ML-r2SCAN predicts that Al$_5$P$_3$Te$_3$ (space group Cc, No. 9) has a largest effective e$_{31}$ of a substrate-clamped film of 0.13 C/m².

ML-PBE0 predicts that AcBa$_3$NS$_3$ (space group Immm, No. 71) has a magnetization M of 0.00 μ_B/atom.